Surrogate-model predictions

Task: estimate the ML-predicted HSE06 result for Mg at a Si site paired with an O interstitial in diamond cubic Si [Fd-3m] (remark: shallow levels aren't counted).
Answer: transition level above valence band (-1/-2) 1.13 eV

Task: estimate the surrogate HSE06 result for a nearest-neighbor pair of N at a C site and Mn substituting for C in 4H-SiC [P63mc] (remark: shallow levels aren't counted).
Answer: transition level for +3/+2 relative to the VBM 0.11 eV

Q: What does ML-estimated HSE06 give for Be on the Hf site paired with the Hf vacancy in polar orthorhombic HfO2 (remark: shallow levels aren't counted)?
A: The transition level above valence band (-4/-6) is 2.51 eV.

Task: estimate the ML-predicted HSE06 result for a vacancy on the Al sublattice paired with substitutional Mn on the Al site at nearest-neighbour distance in wurtzite AlN (remark: shallow levels aren't counted).
Answer: transition level above valence band (+2/+1) 0.55 eV

Q: What does estimated HSE06 give for a complex of an Ag_Ga substitution and substitutional La on the Ga sublattice in beta-Ga2O3 [C2/m] (remark: shallow levels aren't counted)?
A: The position of the 0/-1 level above the VBM is 1.6 eV.

Task: estimate the ML-HSE06 result for the B_Zr-Ti_Zr pair in monoclinic ZrO2 (remark: shallow levels aren't counted).
Answer: transition level above valence band (0/-1) 1.04 eV